Surrogate-model predictions

orthorhombic CuTe(001) grown on tetragonal SnO2(100) by ML-predicted r2SCAN+rVV10 (remark: this method failed a lab check: work of separation) → work of interfacial separation 0.36 J/m²
tetragonal Ti5Se4(100) grown on rhombohedral NdAlO3(0001) by ML-predicted r2SCAN+rVV10 (remark: this method failed a lab check: work of separation) → work of interfacial separation 1.22 J/m²